Estimates, from a fitted model

For each compound: ML-estimated band gap energy [electron volts]; ML-estimated thermal conductivity [W m⁻¹ K⁻¹]
Hg₄ZnGa₁.₉In₀.₁Te₈ 0.8 0.77
Ga₁.₀₅Cu₀.₉₅S₂.₆₅ 1.7 3.37
RuS₁.₈₄₃₂Se₀.₀₇₆₈ 1.4 15.0
W₀.₄Mo₀.₆S₁.₉₅ 2.0 76
CdCu₂GeSe₀.₂₁S₃.₇₉ (Pmn2₁) 2.0 1.82
YGaTeO₆ 4.5 6.5
Si0.98Sn0.02BiTe3 0.24 0.76
SrIn₂Sn₄Ir₄ 0.16 2.47
KCeZn₀.₀₂Cd₀.₉₈S₃ (Cmcm) 2.6 1.34
Nd₃InS₆ 1.9 1.22
K0.14Cs0.21In0.55I2 2.8 0.328
Si0.9Sn0.1 0.9 21.8
Hg₂C₆ (P2₁/c) 2.3 18.8
KNdSiSe₄ (P2₁) 2.7 0.89
Ba₀.₈Zn₁.₂CrO₄ 2.0 1.76
Ba3GaSb3 (P21/c) 0.66 0.88
Nd₂Ta₂HgO₉ 3.7 1.13
VNi₂BiO₆ 1.9 2.47
KScSe₁.₉₂Ge₀.₀₈O₆ 5.1 1.77
Sr3Cu2(ClO2)2 1.5 3.05
LuOBr₀.₈Cl₀.₂ 5.6 3.22
Al4Ni2P2O13 4.7 4.74
InCuSe₀.₂₄S₁.₇₆ (I4̄2d) 1.3 3.27
CsDyZn₀.₇Hg₀.₃Se₃ 2.4 0.65